Machine-learning estimates, not calculations

1. I-42m Cu2ZnGeS4(110) on Cmcm Gd3NbO7(100): ML-estimated r2SCAN+rVV10 work of separation 1.37 J/m²
2. Pd2Si(11-21)/ZnTe(110): ML-estimated r2SCAN+rVV10 (remark: this method failed a lab check: work of separation) work of separation 0.89 J/m²
3. Pt(111)/YAg(100): ML-estimated r2SCAN+rVV10 work of separation 5.02 J/m²
4. MoSi2(101)/InAs(110): ML-estimated r2SCAN+rVV10 (remark: this method failed a lab check: work of separation) work of separation 1.58 J/m²
5. Co(0001) on B-ended ScB2(11−21) (aluminium diboride structure): ML-estimated r2SCAN+rVV10 (remark: this method has passed no lab check, and failed one on pairs that react) work of separation 4.62 J/m²
6. TiW(110) [bcc (110)]/Ag2GeO3(011): ML-estimated r2SCAN+rVV10 (remark: this method failed a lab check: work of separation) work of separation 4.36 J/m²
7. Pnma TiSi(110) on P-3m1 Ta2C(10-10): ML-estimated r2SCAN+rVV10 work of separation 4.6 J/m²
8. Na(110)/AlGa3N4(010) [wurtzite (11-20)]: ML-estimated r2SCAN+rVV10 (remark: this method failed a lab check: work of separation) work of separation 0.96 J/m²
9. Zr3O(11-23)/AgCl(110): ML-estimated r2SCAN+rVV10 (remark: this method failed a lab check: work of separation) work of separation 2.3 J/m²
10. Ru5Si3(100)/V2AlC(0001): ML-estimated r2SCAN+rVV10 work of separation 5.45 J/m²
11. VIr3(111)/NiCl2(0001): ML-estimated r2SCAN+rVV10 (remark: this method failed a lab check: work of separation) work of separation 0.36 J/m²
12. V3Si(100)/Tc(10-10): ML-estimated r2SCAN+rVV10 work of separation 4.99 J/m²